Estimated by a model fitted to DFT

ML-predicted HSE06 run on C (space group Fd-3m, #227), (Ge_C–K_i) defect complex finished: binding energy Eb (> 0 is attractive) for neutral pair from neutral constituents = -0.18 eV
estimated r2SCAN run on monoclinic HfO2, interstitial rhenium (Re_i) diffusion, neutral finished: migration barrier = 2.78 eV
surrogate HSE06 run on diamond cubic Si, (Cl_i–Cu_i) defect complex finished: binding energy Eb (> 0 is attractive) for neutral pair from neutral constituents = 0.88 eV
ML-HSE06 run on 4H-SiC (space group P63mc), P on C's site next to interstitial Na finished: binding energy Eb (> 0 is attractive) for neutral pair from neutral constituents = 0.05 eV
surrogate HSE06 run on α-Al2O3 (space group R-3c), La on Al's site next to Mn on Al's site (remark: shallow levels aren't counted) finished: (3+/2+) charge transition level above the VBM = 0.13 eV